Estimated by a model fitted to DFT

estimated HSE06 predicts that the As_Si-Ni_Si pair in orthorhombic Si2N2O (remark: shallow levels aren't counted) has a ε(+1/0) − E_V of 0.16 eV.